Estimates for ideal, clean interfaces

Within ML-predicted r²SCAN+rVV10, Im-3m W(100) on P63/mmc Ti2GaC(0001) is found to have an ideal work of separation of 4.8 J/m^2. Within ML-predicted r²SCAN+rVV10, Ag(111) [Fm-3m]/Nb3Sn(110) [Pm-3n] is found to have an ideal work of separation of 2.89 J/m^2.